Estimated by a model fitted to DFT

crystal  method  remark  W_sep [J/m^2]
1T-PtTe2 (0001) on rhombohedral KLaTe2 (0001)  ML-estimated r2SCAN+rVV10  this method failed a lab check: work of separation  0.23
hexagonal Tc (10-11) on β-PbF2 (111)  ML-estimated r2SCAN+rVV10  this method failed a lab check: work of separation  1.02
MgCO3 (10−14) covered by K (110)  ML-estimated r2SCAN+rVV10  this method failed a lab check: a work of adhesion's change between two substrates  0.53
tetragonal Pd4S (001) on cubic LaTe (100)  ML-estimated r2SCAN+rVV10  -  2.63